Approximate values: calculated results with some random noise added.

Question: For diffusion of zirconium-site titanium via zirconium vacancies in monoclinic zirconia (q=-4), what is the migration barrier (along [0 0 1]) in approximate r²SCAN? Answer: 2.59 eV.
The approximate r²SCAN functional places the migration barrier (in all three dimensions) for interstitial zirconium diffusion in zincblende gallium arsenide (q=+1, unpaired electrons: 3) (remark: If the spin changes on the way, to 1 unpaired electrons, the barrier in r2SCAN could be as low as 1.26 eV) at about 1.80 eV.
System: diffusion of zinc-site titanium via zinc vacancies in zincblende zinc telluride (q=0); functional: approximate r²SCAN; migration barrier (in all three dimensions): 0.98 eV.
Approximate r²SCAN migration barrier (within the (0 0 1) plane) for interstitial zirconium diffusion in bulk 2H-molybdenum disulfide (q=+2, unpaired electrons: 2) (remark: r2SCAN's barrier changed by -0.22 eV from the smaller supercell to the larger, so it may not be converged in the cell's size; The lowest form's or the saddle's largest moves, in the smaller cell and then in HSE06, add up to over 0.8 Å, so HSE06's value is less sure): about 1.20 eV.
The predicted migration barrier (along [1 0 0]) for interstitial potassium diffusion in polar orthorhombic hafnium oxide (q=+1), using approximate r²SCAN, is about 1.49 eV.
Note on interstitial argon diffusion in θ-alumina (q=0): migration barrier (along [0 1 0]) with approximate r²SCAN is about 0.44 eV.
As for interstitial chromium diffusion in wurtzite beryllium oxide (q=0, unpaired electrons: 4), the migration barrier (in all three dimensions) with approximate HSE comes out at 1.8 eV.
Property: migration barrier (along [1 0 0]); system: interstitial hafnium diffusion in monoclinic zirconia (q=+4); approximate HSE value: 1.85 eV.
For the migration barrier (along [0 0 1]) for W migration by the interstitial mechanism in HfSiO4 (I41/amd, zircon-type, charge +6), the approximate HSE value is about 1.72 eV.
The entry for interstitial iron diffusion in zincblende boron arsenide (q=0, unpaired electrons: 2) records the approximate HSE migration barrier (in all three dimensions) as about 2.08 eV.
Checked the approximate r²SCAN migration barrier (in all three dimensions) for Fe migration by the interstitial mechanism in AlAs (F-43m, zinc-blende, charge 0, unpaired electrons: 2) and got 0.63 eV.
System: interstitial tin diffusion in diamond-cubic carbon (q=0, unpaired electrons: 2) (remark: If the spin changes on the way, to 0 unpaired electrons, the barrier in r2SCAN could be as low as 5.76 eV; If the spin changes on the way, to 0 unpaired electrons, the barrier in HSE06 could be as low as 5.79 eV; In r2SCAN, in the smaller cell, this record's own spin lies at only 5.92 eV at the highest saddle of the path with 0 unpaired electrons); functional: approximate r²SCAN; migration barrier (in all three dimensions): 7.17 eV.
Our approximate r²SCAN estimate of the migration barrier (within the (0 0 1) plane) for interstitial oxygen diffusion in 4H-silicon carbide (q=-2) is 3.15 eV.
In the case of interstitial iron diffusion in α-quartz germanium dioxide (q=+3, unpaired electrons: 5), the migration barrier (along [0 0 1]) from approximate HSE is 0.31 eV.
Note that the approximate r²SCAN migration barrier (in all three dimensions) for interstitial nitrogen diffusion in fcc gold is about 0.90 eV.
